Neural-network predictions for known or invented materials:

Within ML-r2SCAN+rVV10, the (1 1 0) surface of tetragonal NaPrTe2 (#140) is found to have a surface energy of 0.47 J/m².

The (0 1 0) surface of orthorhombic Na4Tb2O5 (#52) (from the bulk band edges) was studied in ML-r2SCAN (remark: 4f levels left out), where its ionization energy equals 3.85 eV.

Within ML-r2SCAN, the (0 0 1) surface of orthorhombic ZrTiGe2 (#31) is found to have a surface energy of 1.43 J/m².

Within ML-r2SCAN+rVV10, amorphous Ga-Te (16 at.% Te, balance Ga) (remark: a learned potential made the glass) is found to have a Young's modulus of 63 GPa.